Estimated by a model fitted to DFT

hexagonal Hf(10-10) on a trigonal PtS2(0001) substrate | estimated r2SCAN+rVV10 (remark: this method failed a lab check: work of separation) | work of separation (WoS) 3.53 J m⁻²
cubic TbHg(110) on a tetragonal Sn(100) substrate | estimated r2SCAN+rVV10 | work of separation (WoS) 1.75 J m⁻²
CuPd(110) on Ta-ended TaN(10−12) (tungsten carbide structure) | estimated r2SCAN+rVV10 (remark: this method has passed no lab check, and failed one on pairs that react) | interfacial cleavage energy 4.12 J m⁻²
hexagonal Hf5Ge3(10-10) on an orthorhombic FeB(210) substrate | estimated r2SCAN+rVV10 | work of separation (WoS) 3.85 J m⁻²